{"compound": "B₂SeS₂", "space_group": "I4₁md", "method": "ML-r2SCAN meta-GGA", "electronic permittivity by r2SCAN": 6.27}
{"compound": "NaMnInF6", "space_group": "P-31c", "method": "ML-r2SCAN+U", "mean electron effective mass [electron masses]": 0.58}